rhombohedral Ge2 S6 Sb1 Sc1 (R3, no. 146), temperature: 300
functional: ML-r2SCAN+rVV10
mean lattice thermal conductivity with one isotope of each element at 300 K by the Boltzmann equation in r2SCAN: 3.4 W/(m K)

triclinic Ag2 Mg1 Sn1 Te4 (P-1, no. 2)
functional: ML-r2SCAN+rVV10
mean lattice thermal conductivity with one isotope of each element at 300 K by the Boltzmann equation in r2SCAN: 0.75 W/(m K)